Neural-network predictions for possibly hypothetical materials (not simulated directly):

ML-HSE06 + SOC gives In0.5Al0.5P/Zn0.9375Mg0.0625Se, (110) orientation, at the in-plane lattice constant of GaAs (remark: this method failed a lab check) an electron barrier from the first layer into the second of -0.1 eV.